Estimates, from a fitted model

# ML-estimated enthalpy of formation ΔH_f [eV/atom]; ML-estimated Debye θ [kelvin]; ML-estimated thermal conductivity κ [W/mK]; ML-estimated incompressibility [GPa]; ML-estimated Young's modulus [gigapascals]
Sr2.99Ba0.01Au2: -0.61 150 6.2 31.4 31
NdTi2O6: -3.47 520 2.53 155 190
Pr2Si9As12P2: -0.38 310 2.70 58 80
Im-3m MoCl6: -0.87 170 1.54 11.0 17
Fd-3m Gd2CdO4: -3.08 330 3.79 130 120
SmN0.9215C0.0485: -1.66 410 4.77 160 220
Cd0.9Cu0.1O: -1.24 320 4.26 137 110
AgH2N: 0.08 220 2.10 25.1 28
CAg4: 0.47 210 27.2 95 80
NbO4: -1.84 300 3.24 32.1 59
Cr0.96Ti0.04N0.98: -0.74 750 14.0 268 440
Cr3Cs3Sb4: -0.30 150 1.87 20.9 32
Y4Ge3: -0.97 310 1.69 76 110
Ni25Si9: -0.46 520 7.9 208 260
Ir0.73Co0.27O2: -0.93 440 41.0 266 230
Sb3Ru: -0.23 270 4.72 103 140
La0.3Eu0.7N0.94: -1.44 330 3.90 124 140
GaW3: -0.03 410 28.7 278 370
BaAlSiO4F: -3.56 500 3.11 100 140
Zn(AuF4)F: -1.71 230 1.80 30.3 48
Cs2TaBr6: -1.65 100 0.452 10.8 13
Sr2GeN3: -0.84 370 3.50 94 110
Mn0.87Fe0.0967Ga0.3In0.0333: -0.15 380 6.8 116 160
Ba4Mg3H14: -0.51 360 3.83 37.7 68